Calculated results with some random noise added

Formula & Symmetry & Case & Theory & Remark & Result \\
\hline
diamond-cubic Ge & Fd-3m & Bi on Ge's site next to N on Ge's site & approximate DFT-HSE06 & - & Eb (positive = bound) for Fermi level in the middle of the gap 1.5 eV \\
monoclinic HfO2 & - & complex formed by substitutional S on the O site and substitutional F on the O site (S_O–F_O) & approximate DFT-HSE06 & F_O–S_O(+7) is lower with its parts further apart; F_O–S_O(+7) may not be converged; the host may rearrange around S_O(+6); S_O(+6) may not be converged; a level of F_O–S_O may be missing & Eb (positive = bound) for (F_O–S_O)••••••• formed from F_O• + S_O•••••• -1.26 eV \\
2H-MoS2 & - & complex formed by a Mo monovacancy and substitutional Ti on the Mo site (V_Mo–Ti_Mo) & approximate DFT-HSE06 & - & Eb (positive = bound) for (Ti_Mo–V_Mo)′ formed from Ti_Mo′ + V_Mo× 1.08 eV \\
HfZrO4 & Pc & Mg on Hf's site next to a vacancy of O, an ordered alloy & approximate DFT-HSE06 & the host may rearrange around Mg_Hf–v_O(+2); a lower state of Mg_Hf–v_O(+2) may be missing; the host may rearrange around Mg_Hf(0) & Eb (positive = bound) for (Mg_Hf–V_O)•• formed from Mg_Hf× + V_O•• 1.56 eV \\
Si & - & complex formed by a substitutional Sb atom and a substitutional In atom (Sb_Si–In_Si) & approximate DFT-HSE06 & - & Eb (positive = bound) for Fermi level at the valence band maximum 0.24 eV \\
beta-Si3N4 & - & complex formed by substitutional P on the Si site and substitutional Ge on the Si site (P_Si–Ge_Si) & approximate DFT-HSE06 & - & Eb (positive = bound) for (Ge_Si–P_Si)′ formed from Ge_Si× + P_Si′ -0.09 eV \\
bixbyite Sc2O3 & - & complex formed by substitutional N on the O site and substitutional F on the O site (N_O–F_O) & approximate DFT-HSE06 & the host may rearrange around F_O–N_O(+5) & Eb (positive = bound) for (F_O–N_O)••••• formed from F_O• + N_O•••• -0.55 eV \\
zircon-type ZrSiO4 & - & complex formed by an O monovacancy and substitutional N on the O site (V_O–N_O) & approximate DFT-HSE06 & - & Eb (positive = bound) for (N_O–V_O)′ formed from N_O′ + V_O× -0.32 eV \\
monoclinic ZrO2 & P21/c & Ge on Zr's site next to Ti on Zr's site & approximate DFT-HSE06 & - & Eb (positive = bound) for (Ge_Zr–Ti_Zr)′′′ formed from Ge_Zr′′ + Ti_Zr′ 0.17 eV \\
sinoite (Si2N2O) & - & complex formed by an interstitial H atom and a Si monovacancy (H_i–V_Si) & approximate DFT-HSE06 & v_Si–H_i(-3) may not be converged; the host may rearrange around v_Si(-2); v_Si can rearrange into a lower defect & Eb (positive = bound) for (V_Si–H_i)′′′ formed from V_Si′′ + H_i′ 4.93 eV \\
rutile SnO2 & P42/mnm & F on O's site next to Ta on Sn's site & approximate DFT-HSE06 & - & Eb (positive = bound) for neutral defects -0.27 eV \\
c-BN & - & complex formed by a B monovacancy and substitutional Si on the B site (V_B–Si_B) & approximate DFT-HSE06 & - & Eb (positive = bound) for (Si_B–V_B)• formed from Si_B• + V_B× 0.33 eV \\